1. In₂Ag₄YCa (P6̄m2, No. 187): ML-DFT-r2SCAN elastic constant (C44) 24.8 GPa
2. Sn₄AuLa₂ (Amm2, No. 38): ML-DFT-r2SCAN elastic constant (C44) 36.3 GPa